Estimates, from a fitted model

Columns: ML-estimated bulk modulus [GPa]; ML-estimated average volume per atom [Å³]
cubic PdBrVAl (space group Im-3m) | 75 17.82
K2MnI6 | 13 39.3
Tb2Si4N6C | 160 11.71
Nd0.98BTi0.02Rh3 | 170 14.86
Ba2CrReO6 | 160 12.95
Zr0.8Cs0.2Te3 | 27 32.4
YNi2B2N | 200 10.72
rhombohedral K0.76Na1.24MgC2O6 (space group R-3m) | 59 11.31
Ca3Y2Si3O12 | 130 12.62
Lu5Ge4 | 90 22.1
F5ISn3 | 17 21.5
orthorhombic CsDyN2O8 (space group Pna21) | 29 15.59
LaAgN2 | 110 15.44
EuNaO2 | 90 14.39
Mg0.58Fe0.42S | 67 18.17
MoSeV | 110 16.23
Sr3Gd2S6 | 58 25.5
Hf3NbFe8 | 180 14.11
Zn(ClO3)2 | 21 14.31
Ba6Si2C5 | 33 26.8
Sr(ZrSb3)4 | 76 25.7
SrS3 | 42 22.6
Ti3GaGeC | 150 14.19
LaSb3Se4 | 46 28.1
Si3Sb4 | 42 27.7
Na0.8K0.2I | 15 36.5
ErNi2In | 110 16.81
Cd13Si3Se19 | 42 26.1
NaAl0.99Ga0.01Si | 42 21.3
Ho2Ru0.5Ir1.5O7 | 190 11.85
V2InC | 170 13.27
FeAg3Cl5 | 31 22.3